Rough figures, taken from calculations and perturbed at random.

We report the approximate HSE binding energy (positive if they attract) (between neutral defects) for the Ti–C complex (TiSi–CSi) in 4H-silicon carbide as about -0.34 eV.
For a system consisting of the Zn–Si complex (ZnAl–SiAl) in AlN (aluminum nitride), the approximate PBE0 transition level above valence band (+1/0) is about 0.61 eV.
Approximate PBE0 | the C–C complex (CO–CO) in polar orthorhombic hafnium oxide (#29) (remark: the host may rearrange around C_O–C_O(+8); C_O–C_O(+8) may not be converged; the host may rearrange around C_O–C_O(+6); C_O–C_O(+6) may not be converged; a level of C_O–C_O may be missing) | transition level above valence band (+8/+6) | about 1.8 eV
Applied to a-Ti0.50Ge0.50/Ge contact sample #2 with Ge-site Se in the film (site #7, neighbors 4 × Ti, 1 × Ge), approximate r2SCAN (Ansatz, on VASP's structure) gives the segregation energy from the bulk as -2.8 eV.
For AlAs0.875Sb0.125/Al0.75Ga0.25As on GaAs(110), approximate HSE06 with spin–orbit coupling gives the hole barrier from the first layer into the second as 0.32 eV.
This section concerns the Sc–Mg complex (ScAl–MgAl) in AlN (aluminum nitride), whose binding energy (positive if they attract) (between neutral defects) in approximate HSE is about 0.00 eV.
Evaluating the partition energy (inside Al0.25Ga0.75As less inside GaAs) for B substituting for Al or Ga at the Al0.25Ga0.75As/GaAs(001) interface (2D concentration of 1.56×10¹⁴ atoms per cm²) with approximate r²SCAN gives -0.1 eV.
